Output of a DFT surrogate (not simulated directly):

We ran ML-r²SCAN on Ru6GaHf2 (R-3) and found that its longitudinal wave velocity is 5.09 km s⁻¹.
When Al4CaSi2 (Cmmm) is calculated with ML-r²SCAN, the longitudinal wave velocity is 6.67 km s⁻¹.
We ran ML-r²SCAN on IrZnSr3O6 (C2/c) and found that its longitudinal wave velocity is 5.14 km s⁻¹.
When BeAg2SiS4 (I-42m) is calculated with ML-r²SCAN, the longitudinal wave velocity is 5.17 km s⁻¹.
We ran ML-r²SCAN on ScCoPdSi2 (I-4m2) and found that its longitudinal wave velocity is 6.47 km s⁻¹.
We ran ML-r²SCAN on Y3AlC (Pm-3m) and found that its longitudinal wave velocity is 6.34 km s⁻¹.
When SnV7Ti6Ge4C2 (P-6m2) is calculated with ML-r²SCAN, the longitudinal wave velocity is 6.70 km s⁻¹.
We ran ML-r²SCAN+U on ScFeZn2O5 (P6_3/mmc) and found that its longitudinal wave velocity is 7.21 km s⁻¹.
When Si14H16MnN2O6 (P2_1/c) is calculated with ML-r²SCAN+rVV10, the longitudinal wave velocity is 4.72 km s⁻¹.
When Al2Ir3Ti (C2) is calculated with ML-r²SCAN, the longitudinal wave velocity is 5.44 km s⁻¹.
We ran ML-r²SCAN on Bi2O2Zn (I4/mmm) and found that its longitudinal wave velocity is 3.36 km s⁻¹.
When Zr2Re2OsZn (Cmcm) is calculated with ML-r²SCAN, the longitudinal wave velocity is 5.01 km s⁻¹.
We ran ML-r²SCAN on RhGeS (P21) and found that its longitudinal wave velocity is 6.11 km s⁻¹.
When Ir2AgZnV2La2 (P2_1/m) is calculated with ML-r²SCAN, the longitudinal wave velocity is 3.77 km s⁻¹.
We ran ML-r²SCAN on Y4Si23 (Pm-3n) and found that its longitudinal wave velocity is 7.02 km s⁻¹.
We ran ML-r²SCAN on Ru2CaCP (Cmcm) and found that its longitudinal wave velocity is 6.42 km s⁻¹.